ML-r2SCAN+rVV10 with HSE06 band edges gives Nb on W's site in Fe2W2O9 [P21/m] (in the growth that favours it most) (remark: further charges may be stable) a formation energy with Fermi level in mid gap of 1.34 eV.
ML-r2SCAN with HSE06 band edges gives Cl on O's site in Sr7Hf(BO3)6 [R-3] (in the growth that favours it most) (remark: further charges may be stable) a formation energy with Fermi level in mid gap of 1.62 eV.
ML-r2SCAN+rVV10 with HSE06 band edges predicts that Y_Cd in CdInPSe [R3m] (growth conditions giving the lowest defect formation energy) (remark: further charges may be stable) has a formation energy with Fermi level in mid gap of 0.97 eV.
ML-r2SCAN with HSE06 band edges gives Alᵢ in BaSi₄O₉ [P-6c2] (growth conditions giving the lowest defect formation energy) (remark: further charges may be stable) a formation energy with Fermi level in mid gap of 2.39 eV.